# Approximate values from a learned model for possibly hypothetical materials

According to ML-r2SCAN+rVV10 and HSE06, hexagonal cesium neptunium telluride (CsNpTe$_{2}$) [P6$_{3}$/mmc, No. 194] has a total (electronic + ionic) dielectric constant of 11.0. According to ML-r2SCAN and r2SCAN+rVV10, BaSrSnSe4 [Ama2] has a total (electronic + ionic) dielectric constant of 11.2. According to ML-r2SCAN meta-GGA, rhombohedral yttrium copper scandium sulfide (YCuSc$_{4}$S$_{8}$) [R3m, No. 160] has a total (electronic + ionic) dielectric constant of 15.3. According to ML-r2SCAN meta-GGA, Na2SF4 [R-3m] has a total (electronic + ionic) dielectric constant of 5.90.